Estimates only: a machine-learned model predicted what each named method would give, and no value below is a calculation or measurement. Some random noise has been added.

At the estimated r2SCAN level, the segregation energy for the PdGa5/Si(001) interface with the Ru_i defect (remark: an idealized interface) is about -1.6 eV.
What does estimated HSE06 give for the trapping energy (energy released when the neutral cluster binds one more neutral interstitial) of a cluster of four Mg substituted next to a vacancy in germanium after capturing the Pt interstitial? 3.3 eV.
With the estimated r2SCAN functional, the segregation energy (final minus initial energy as the dopant leaves the semiconductor interior for the best interface site) for a substitutional Be atom located at the Ge(111)/PdSi boundary (remark: an idealized interface) works out to -1.2 eV.
Here the defect-defect binding energy for the nearest-neighbour configuration of interstitial Ru and the Sb_W substitutional defect in WS2 (P63/mmc) (remark: all defects neutral) is given by estimated HSE06 as about 1.4 eV.
